Surrogate-model predictions

## alpha-gallium nitride, scandium incorporated on the gallium sublattice adjacent to tungsten incorporated on the gallium sublattice
estimated DFT-HSE06 results
remark: shallow levels aren't counted
(+2/+1) CTL above the VBM: 1.88 eV

## θ-aluminum oxide [C2/m], tin incorporated on the aluminum sublattice adjacent to a vacant oxygen site
surrogate DFT-HSE06 results
remark: shallow levels aren't counted
(−1/−2) CTL above the VBM: 6.51 eV

## monoclinic hafnia, carbon incorporated on the oxygen sublattice adjacent to iodine incorporated on the oxygen sublattice
ML-DFT-HSE06 results
remark: shallow levels aren't counted
(+5/+3) CTL above the VBM: 2.39 eV